Machine-learning estimates, not calculations

At the ML-predicted r2SCAN+rVV10 level, Pm-3m TbHg(110) on Fm-3m Au(111) shows a work of separation of 2.67 J/m².
According to ML-predicted r2SCAN+rVV10, I4/mcm Co2B(110) on Pmmn Cu3Al(001) has a work of separation of 3.85 J/m².